Summary
LiTaS3
ML-estimated low-frequency dielectric constant: 75